Estimates from a network trained on simulations for materials that may not exist (not calculations).

With ML-HSE06, we obtain for MgPo (P-1) an estimated energy gap including spin-orbit interaction of 1.05 eV.

Calculations on Zn2BeMg2O5 (I-4m2) with ML-r2SCAN+rVV10 yield an estimated energy gap including spin-orbit interaction of 2.66 eV.

With ML-r2SCAN, we obtain for Sc3In4Ni14Ag12Se3 (I4/mmm) an estimated energy gap including spin-orbit interaction of 0.00 eV.

Calculations on ZnGeGa (I212121) with ML-GW (G0W0@r2SCAN) yield an estimated energy gap including spin-orbit interaction of 0.69 eV.